# A fitted model's guesses for possibly hypothetical materials

Compound, Space group, Case, Method, Remark, Result
Sb₆GeSi, #200, (111) slab, ML-DFT-PBEsol, -, surface energy σ 0.5 J/m2
Sr2Cu2In, Immm, -, ML-r²SCAN+rVV10, -, estimated band gap 0.0 eV
H solute in Ta at 600 K, -, -, ML-DFT (r2SCAN), -, free energy of grain boundary segregation -0.6 eV
Rb5AsSe3, Cm, (010) surface, ML-RPBE, -, DFT-RPBE adsorption energy E_ads of C 4.4 eV
zinc metaphosphate, #15, (110) slab, ML-r²SCAN+U+rVV10, -, ionization potential 8.2 eV
CsAlSi, #129, (001) slab, ML-DFT (r2SCAN), -, F adsorption energy (r2SCAN) -1.5 eV
junction between β-Al₀.₂₅In₀.₂₅Ga₁.₅O₃ and β-Al₀.₅In₀.₅GaO₃ (substrate: β-Ga₂O₃(010)), -, -, an ML model of a dielectric-dependent hybrid with spin–orbit coupling, this method failed a lab check, E_v(β-Al₀.₂₅In₀.₂₅Ga₁.₅O₃) - E_v(β-Al₀.₅In₀.₅GaO₃) -0.2 eV
Sr₆TiO₈, #225, "La_{Sr} defect, defect formation energy minimized over growth conditions", ML-r²SCAN with HSE06 band edges, further charges may be stable, energy of defect formation with the Fermi level at the gap centre -1.4 eV
UCdO₄, #88, -, ML-r²SCAN+U, without LO-TO splitting, highest-frequency Γ mode without LO–TO splitting 754 cm-1
LiRbSiTe₃, #2, -, ML-hybrid DFT (HSE06), -, estimated band gap 2.0 eV
C20H32CoN10O8, P-1, (110) surface, ML-r²SCAN+rVV10, -, surface energy σ 0.2 J/m2
MnLi4Zn3, I4/mmm, -, ML-DFT (r2SCAN), -, bulk modulus B_0 45 GPa
V4Cu2Te9Pb3, Imm2, -, ML-DFT (r2SCAN), -, shear modulus 20 GPa
"KAuO₂(011) [Pmmm]/MoTe₂(0001) [P6₃/mmc] heterojunction, coincidence cell 2", -, -, ML-r²SCAN+rVV10 with HSE06 band edges, -, E_v(KAuO₂) - E_v(MoTe₂) -1.1 eV
HgRuF6, P-1, "(11-2) surface, from the bulk band edges", ML-DFT (r2SCAN), -, ionization potential 7.2 eV
interface between a-Lu₀.₉Si₀.₁O₁.₅₅ and GaN, -, -, ML-r²SCAN with hybrid band edges, a learned potential made the glass; this method failed a lab check, "conduction band offset (CBO, barrier for electrons) 1.7 eV"
FePd(101) [P4/mmm] on top of SrCO₃(100) [Pnma], -, -, ML-r²SCAN+rVV10, this method failed a lab check, interface separation energy 0.8 J/m2
Rb₃Cd₃Ga₃Te₇S₂, #122, -, ML-r²SCANh, -, high-frequency dielectric constant 5.7
amorphous Si69Sc26Y5 oxide, -, -, ML-hybrid DFT (HSE06), a learned potential made the glass, estimated bandgap with tail states 5.7 eV
P solute in Ti at 550 K, -, -, ML-DFT (r2SCAN), -, free energy of grain boundary segregation -0.7 eV
Ba₃NpN₄, #31, -, ML-DFT (r2SCAN), -, formation enthalpy -1.0 eV atom⁻¹
YVCd₂FePt₆, #1, -, ML-DFT (r2SCAN), -, bulk modulus B_0 167 GPa
AsIO5, Cc, S on O's site, "an ML model of the study of a defect (r²SCAN, against HSE06's band edges)", further charges may be stable, defect formation energy at mid-gap under the most favorable growth conditions 4.7 eV
indium arsenide, #136, C_{As} defect, ML-r²SCAN+rVV10 with HSE06 band edges, further charges may be stable, (0/-) acceptor level above the valence band 0.0 eV